# A fitted model's guesses for real and hypothetical materials (not first-principles results)

With ML-DD-RSH-CAM, we obtain for a vacant arsenic site (VAs) in Sr2BiO6As in Cmc21 (remark: further charges may be stable) a (+/0) charge transition level above the VBM of 2.07 eV.